Estimates for ideal, clean interfaces

## Ba2SnO4(001) (I4/mmm)/KTbS2(10-14) (R-3m) junction
ML-estimated r2SCAN+rVV10 results
ideal work of separation (W_sep): 0.97 J m⁻²

## AlN(11−20)–Sc(0001) interface
ML-estimated r2SCAN+rVV10 results
remark: this method failed its lab check
separation work: 2.8 J m⁻²

## R-3c Ti2O3(01-12) on Fm-3m Co(110)
ML-estimated r2SCAN+rVV10 results
ideal work of separation (W_sep): 2.99 J m⁻²

## MgF2(110) (P4_2/mnm)/BaAu2P4(011) (Fddd) junction
ML-estimated r2SCAN+rVV10 results
ideal work of separation (W_sep): 0.51 J m⁻²

## CoSi(111) (P2_13)/Ti2C(111) (Fd-3m) junction
ML-estimated r2SCAN+rVV10 results
ideal work of separation (W_sep): 5.23 J m⁻²

## LaZn(111) (Pm-3m)/K2Pt(111) (Fm-3m) junction
ML-estimated r2SCAN+rVV10 results
remark: this method failed a lab check: work of separation
ideal work of separation (W_sep): 1.76 J m⁻²

## Ta2B(211) (I4/mcm)/LiPd(0001) (P-6m2) junction
ML-estimated r2SCAN+rVV10 results
ideal work of separation (W_sep): 4.01 J m⁻²

## PtGe2(010) (Pnnm)/ScPt3(100) (Pm-3m) junction
ML-estimated r2SCAN+rVV10 results
ideal work of separation (W_sep): 3.33 J m⁻²

## Fm-3m Pd(100) on Pm-3m PrCd(111)
ML-estimated r2SCAN+rVV10 results
ideal work of separation (W_sep): 3.85 J m⁻²

## WP2(111) (Cmc2_1)/C(111) (Fd-3m) junction
ML-estimated r2SCAN+rVV10 results
remark: this method failed a lab check: work of separation
ideal work of separation (W_sep): 4.61 J m⁻²

## Zr3AlN(001) (Cmcm)/Mo3Ge(111) (Pm-3n) junction
ML-estimated r2SCAN+rVV10 results
ideal work of separation (W_sep): 4.02 J m⁻²

## Sr3SnO(110) (Pm-3m)/Fe3Al2Si4(010) (Cmcm) junction
ML-estimated r2SCAN+rVV10 results
ideal work of separation (W_sep): 1.39 J m⁻²